Calculated results with some random noise added

When a nearest-neighbor pair of a C atom at an interstitial site and Au replacing a Si atom in silicon is calculated with approximate HSE06 (remark: Au_Si–C_i(-1) can rearrange into a lower defect; Au_Si–C_i can rearrange into a lower defect), the charge-conserving binding energy for Au_Si(-1) + C_i(0) → Au_Si–C_i(-1) is 1.93 eV. When Al on Si's site next to Cl on C's site in 4H-SiC is calculated with approximate HSE06, the binding energy at E_F = mid-gap is 1.72 eV. We ran approximate HSE06 on the Be_Ga-Fe_Ga complex in wurtzite GaN (P63mc) and found that its complex binding energy, Be_Ga(0) + Fe_Ga(0) → Be_Ga–Fe_Ga(0) is 0.69 eV. We ran approximate HSE06 on a single Mg atom replacing Hf and N on the O sublattice on neighbouring sites in monoclinic HfO2 (P21/c) (remark: the host may rearrange around Mg_Hf–N_O(+5); Mg_Hf–N_O(+5) may not be converged; the host may rearrange around Mg_Hf(+1)) and found that its binding energy (attraction positive) for Mg_Hf(+1) + N_O(+4) → Mg_Hf–N_O(+5) is 2.16 eV.